Every entry in this file is a machine-learned estimate of what the listed functional would return, not a calculated or measured result. Some random noise has been added.

Next is the Ga2Sb2V complex in diamond-cubic germanium (No. 227), where ML-predicted HSE puts the overall cluster binding energy (all species neutral, positive when more stable than the fully separated parts) at 4.6 eV.
The predicted association energy (energy released on pairing) for neutral pair from neutral constituents for the iron-selenium pair (Fe_Si–Se_Ge) in zinc-blende Si0.5Ge0.5 (F-43m, no. 216, alloy in an ordered configuration), using ML-predicted HSE, is about 2.05 eV.
The ML-predicted HSE E$_{bind}$ for neutral pair from neutral constituents (energy released on pairing) for a lanthanum substitutional on silicon next to a rhenium substitutional on silicon in zinc-blende Si$_{0.5}$Ge$_{0.5}$ (ordered alloy) is 1.0 eV.
The binding energy (positive if they attract) (between neutral defects) that ML-predicted HSE assigns to H on Ge's site next to Na on Si's site in zinc-blende SiGe (F-43m, an ordered alloy) is 3.0 eV.
Here the binding energy (positive if they attract) (between neutral defects) for Ca on Si's site next to Sc on Si's site in diamond cubic Si (Fd-3m) is given by ML-predicted HSE as 2.6 eV.
For reference, the ML-predicted HSE pair binding energy (> 0 is attractive) for neutral pair from neutral constituents for a complex of a Mn-for-Si substitution and a C interstitial defect in zincblende SiGe (F-43m, #216, ordered alloy structure) is 2.2 eV.
ML-predicted HSE binding energy (positive if they attract) (between neutral defects) for interstitial Cu next to interstitial Mn in diamond-cubic Ge (Fd-3m): 0.91 eV.
For interstitial titanium paired with interstitial vanadium in Si-I, we find the ML-predicted HSE association energy for neutral pair from neutral constituents (energy cost of separating the pair) to be 0.85 eV.
The predicted interstitial detachment energy (cost of moving the added interstitial far from the cluster, all species neutral) for a complex of one vacancy and two P on adjoining lattice sites in silicon-I with a single manganese interstitial attached, using ML-predicted HSE, is about 3.4 eV.
For a complex of one vacancy and three S and one Mg on adjoining lattice sites in diamond cubic silicon (Fd$\bar{3}$m, cubic), the total binding energy (fully separated minus clustered, neutral charge states throughout) at the ML-predicted HSE level of theory is 9.7 eV.
Based on ML-predicted HSE, the capture energy (drop in energy on adding one neutral interstitial to the neutral cluster) for Si-I containing the zinc interstitial attached to a vacancy decorated with three Al on adjacent substitutional sites is estimated at about 2.8 eV.
According to ML-predicted HSE, the trap binding energy (last interstitial only, all species neutral, positive if trapped) for the defect in α-Ge made by adding an extra silver atom between lattice sites to a complex of one vacancy and four In on adjoining lattice sites equals 1.6 eV.
For the interstitial detachment energy (cost of moving the added interstitial far from the cluster, all species neutral) for the defect in Si-I made by adding one fluorine atom in an interstitial position to the vacancy-dopant cluster As3V, the ML-predicted HSE value is 2.69 eV.
